Neural-network predictions for possibly hypothetical materials

Calculations on monoclinic Cl1 N3 V1 in P21/m, #11 with ML-DFT-r2SCAN yield a bulk modulus of 25.3 GPa.